CuRu6Dy (space group Fm-3m, cubic) by ML-r2SCAN → bulk modulus (K) 217 GPa
AsSnGaF6 (space group P-31c, trigonal) by ML-r2SCAN+U → bulk modulus (K) 43 GPa
CuBi2GeO6 (space group R3, rhombohedral) by ML-r2SCAN+U → bulk modulus (K) 96 GPa
ZnI2 (space group I-42d) by ML-r2SCAN+rVV10 → bulk modulus (K) 13 GPa
In2SrS2 (space group P6_3/mmc, hexagonal) by ML-r2SCAN+rVV10 → bulk modulus (K) 38 GPa
AuPt7AgLa3 (space group P4mm, tetragonal) by ML-r2SCAN → bulk modulus (K) 138 GPa
AlBe3AgCu5 (space group P4mm, tetragonal) by ML-r2SCAN → bulk modulus (K) 145 GPa
FeCoH2 (space group P4/mmm) by ML-r2SCAN → bulk modulus (K) 191 GPa
Ga5Sc2La3Sr5 (space group Pnma, orthorhombic) by ML-r2SCAN → bulk modulus (K) 32 GPa
Mg2IrH7 (space group R-3m) by ML-r2SCAN → bulk modulus (K) 51 GPa
GaCuAlCa2 (space group Imm2, orthorhombic) by ML-r2SCAN → bulk modulus (K) 51 GPa
Ga2Zr5N3 (space group R-3m, rhombohedral) by ML-r2SCAN → bulk modulus (K) 170 GPa